| Compound | Space group | System | Method | Remark | Result |
|---|---|---|---|---|---|
| Cs3LaY2O6 | P63/mmc | - | ML-r2SCAN+rVV10 | - | bulk modulus K 83 GPa |
| TiN(001) on top of Sn-terminated CaSnO3(010) (orthorhombic perovskite structure) | - | - | ML-r2SCAN+rVV10 with HSE06 band edges | - | n-type Schottky barrier 0.48 eV |
| La8SbP3Te4 | R-3m | - | ML-r2SCAN+rVV10 | - | enthalpy of formation -1.86 eV per atom |
| KSrPdTaO6 | Amm2 | (211) surface | ML-r2SCAN+rVV10 | - | ionisation energy 5.82 eV |
| Ag3YBi2Se6 | C2/m | - | ML-r2SCAN | - | mh* 0.301 m_e |
| Sb15Te18As5S6 | P1 | (1-11) surface | ML-RPBE | - | Ead of H using RPBE 0.21 eV |
| LuTaC2 | R-3m | - | ML-r2SCAN | - | shear elastic modulus 186 GPa |
| Li2Be8C3N2 | P-1 | - | ML-r2SCAN | - | bulk modulus K 162 GPa |
| largely disordered AlHf on an amorphous HfO2 substrate | - | - | ML-r2SCAN | a learned potential made the glass | unrelaxed Wad 3.21 J m⁻² |
| melt-quenched amorphous Ge0.18Si0.21Se0.61 | - | - | ML-r2SCAN+D3 | a learned potential made the glass | energy of formation -0.29 eV per atom |
| CsNa4Br5 | C2/m | - | ML-r2SCAN+rVV10 | - | mh* 2.69 m_e |
| HfTl on an amorphous HfO2 substrate | - | - | ML-r2SCAN | a learned potential made the glass | unrelaxed Wad 1.70 J m⁻² |
| HoZrNb4 | P63mc | (10-12) surface | ML-r2SCAN | - | surface energy per unit area 1.88 J m⁻² |
| In0.5Ga0.5As/AlAs0.25Sb0.75 on GaSb(001) | - | - | ML-HSE06 + spin-orbit coupling | this method failed a lab check | ΔEv (In0.5Ga0.5As relative to AlAs0.25Sb0.75) 0.09 eV |
| bcc Li(100) contact to hexagonal SrTa4O11(10-12) | - | - | ML-r2SCAN+rVV10 with HSE06 band edges | this method failed a lab check | n-type Schottky barrier 0.49 eV |
| cubic MgPd(110) contact to tetragonal Cu2ZnSnSe4(100) | - | - | ML-r2SCAN+rVV10 with HSE06 band edges | this method failed a lab check | n-type Schottky barrier 0.17 eV |
| Ta4MnCo | I422 | - | ML-r2SCAN | - | shear elastic modulus 86 GPa |
| CaGeO3 | C2/c | interstitial O | ML-HSE06 | further charges may be stable | donor level (+1/0) above Ev 1.07 eV |
| interface of MgSe with AlAs (substrate: Al0.5Ga0.5P(001)) | - | - | ML-HSE06 + spin-orbit coupling | this method failed a lab check | ΔEv (MgSe relative to AlAs) -1.39 eV |
| CoGaRhO4 | P4122 | - | ML-r2SCAN+U | - | mh* 5.3 m_e |
| Mg16Cu3Pd4Pt9 | P-3m1 | (0001) surface | ML-RPBE | - | Ead of H using RPBE -0.27 eV |
| Rb2BaPbBr6 | P21/c | point defect V_Pb^{0}, Pb-rich | ML-r2SCAN+rVV10 | - | formation enthalpy 4.96 eV |
| GaTeI | P21/c | - | ML-r2SCAN | - | bulk modulus K 11.6 GPa |
| LaTi2Ga2 | I4/mmm | - | ML-r2SCAN | - | predicted bandgap energy 0.00 eV |